Mg30ZnCrO32 (space group C2/m) by ML-r²SCAN+U (remark: without LO-TO splitting) => highest phonon wavenumber at q = 0 (without LO–TO splitting) 657 cm-1
Na3WN3 (space group Cc), Nd on W's site, in the growth that favours it most by ML-r²SCAN with HSE06 band edges (remark: further charges may be stable) => formation energy ΔE_f with the Fermi level at the center of the bandgap 3.61 eV
β-Ga2O3/β-(AlxIn1−x)2O3 (x = 0.75) heterojunction, (010) orientation, at the in-plane lattice constant of β-Al0.75In0.25GaO3 by an ML model of a dielectric-dependent hybrid with spin–orbit coupling (remark: this method failed a lab check) => barrier height for electrons going from the first layer to the second layer 0.82 eV
Mn2ZnCrF11 (space group P-1) by ML-HSE => ion-clamped dielectric constant 2.63
Hg0.375Cd0.125Mg0.5Te/ZnSe1−xTex (x = 0.8125) heterojunction, (001) orientation, at the in-plane lattice constant of CdTe by ML-HSE06 with spin–orbit coupling (remark: this method failed a lab check) => barrier height for holes going from the first layer to the second layer -0.30 eV
NiSb on O-terminated diamond(001) by ML-r²SCAN => interfacial energy γ -0.99 J m⁻²
film of orthorhombic P (010) on TiO2 (101) (P42/mnm) by ML-r²SCAN+rVV10 with HSE06 band edges => barrier height for holes going from the film to the substrate 2.69 eV
Sr2IrTaO6 (space group C2/m), (001) slab, from the bulk band edges by ML-HSE => E_vac − E_VBM 3.90 eV